Estimated by a model fitted to DFT

* orthorhombic IrGe(001) grown on tetragonal NbP(101): ML-estimated r²SCAN+rVV10 work of separation W_sep 2.98 J/m2
* α-Pt2Si(101) grown on orthorhombic CaH2(001): ML-estimated r²SCAN+rVV10 (remark: this method failed a lab check: work of separation) work of separation W_sep 1.61 J/m2
* Im-3m Nb(100) on P63/mmc NiAs(10-11): ML-estimated r²SCAN+rVV10 work of separation W_sep 3.99 J/m2
* tetragonal Ta5Si3(110) grown on C15 ScNi2(111): ML-estimated r²SCAN+rVV10 work of separation W_sep 4.53 J/m2
* W(110) on Y-ended YB2(0001) (aluminium diboride structure): ML-estimated r²SCAN+rVV10 (remark: this method has passed no lab check, and failed one on pairs that react) work of separation W_sep 3.33 J/m2
* fcc Al(111) grown on hexagonal Zr5Ge3(10-10): ML-estimated r²SCAN+rVV10 work of separation W_sep 3.19 J/m2
* hexagonal Nb4AlC3(0001) grown on CrB-type TaB(001): ML-estimated r²SCAN+rVV10 work of separation W_sep 4.65 J/m2
* cubic TmAu(110) grown on cubic GeTe(110): ML-estimated r²SCAN+rVV10 (remark: this method failed a lab check: work of separation) work of separation W_sep 1.69 J/m2
* rhombohedral AgInO2(11-20) grown on orthorhombic SrZnO2(100): ML-estimated r²SCAN+rVV10 work of separation W_sep 1.19 J/m2
* B2 YAg(110) grown on hexagonal TaB2(10-12): ML-estimated r²SCAN+rVV10 work of separation W_sep 3.34 J/m2
* fcc Pb(100) grown on orthorhombic Si2CN4(100): ML-estimated r²SCAN+rVV10 (remark: this method failed a lab check: work of separation) work of separation W_sep 0.62 J/m2
* cubic YMg(100) grown on sulvanite-type Cu3VSe4(100): ML-estimated r²SCAN+rVV10 (remark: this method failed a lab check: work of separation) work of separation W_sep 2.3 J/m2
* Pm-3m YPt3(100) on P-4m2 AlGaAs2(001) [zincblende (100)]: ML-estimated r²SCAN+rVV10 (remark: this method failed a lab check: work of separation) work of separation W_sep 2.5 J/m2
* orthorhombic Y3Ge5(001) grown on rhombohedral SmSI(0001): ML-estimated r²SCAN+rVV10 (remark: this method failed a lab check: work of separation) work of separation W_sep 0.3 J/m2
* rock-salt ThSe(100) grown on orthorhombic SrCaGe(001): ML-estimated r²SCAN+rVV10 (remark: this method failed a lab check: work of separation) work of separation W_sep 0.7 J/m2
* P4/mmm FePt(100) on Pnma K2SO4(001): ML-estimated r²SCAN+rVV10 (remark: this method failed a lab check: work of separation) work of separation W_sep 0.49 J/m2